Estimated by a model fitted to DFT

Q: What does ML-predicted r2SCAN+rVV10 give for Zr(0001)/ZrTe2(0001)?
A: The work of separation is 1.85 J/m^2.

Q: What does ML-predicted r2SCAN+rVV10 give for P21/c Ca3WO6(001) on P4/nmm LaOF(100)?
A: The work of separation is 1.11 J/m^2.

Q: What does ML-predicted r2SCAN+rVV10 give for Pt(111)/BaNbO3(111)?
A: The work of separation is 4.28 J/m^2.

Task: estimate the ML-predicted r2SCAN+rVV10 result for Sr2NBr(10-14)/Sm2O2Te(103).
Answer: work of separation 0.99 J/m^2

Task: estimate the ML-predicted r2SCAN+rVV10 result for Pm-3m HoRh(110) on R-3m As(0001).
Answer: work of separation 1.91 J/m^2

Task: estimate the ML-predicted r2SCAN+rVV10 result for Fm-3m Th(111) on Pnnm CaBr2(110) (remark: this method failed a lab check: work of separation).
Answer: work of separation 0.47 J/m^2

Q: What does ML-predicted r2SCAN+rVV10 give for Pm-3m Ti3InN(100) on P4/mmm Sr2Nb5O9(001)?
A: The work of separation is 3.51 J/m^2.

Q: What does ML-predicted r2SCAN+rVV10 give for DyH2(110)/HfRu(100)?
A: The work of separation is 2.94 J/m^2.

Task: estimate the ML-predicted r2SCAN+rVV10 result for VRh3(111)/PbI2(0001) [4H polytype] (remark: this method failed a lab check: work of separation).
Answer: work of separation 0.72 J/m^2

Q: What does ML-predicted r2SCAN+rVV10 give for NbRh3(110)/Sr2Nb2O7(010) (remark: this method failed a lab check: work of separation)?
A: The work of separation is 1.79 J/m^2.

Q: What does ML-predicted r2SCAN+rVV10 give for VH2(111)/AlSb(111)A (remark: this method failed a lab check: work of separation)?
A: The work of separation is 0.84 J/m^2.

Task: estimate the ML-predicted r2SCAN+rVV10 result for SiO2(001) [P41212]/BiGaO3(100).
Answer: work of separation 2.35 J/m^2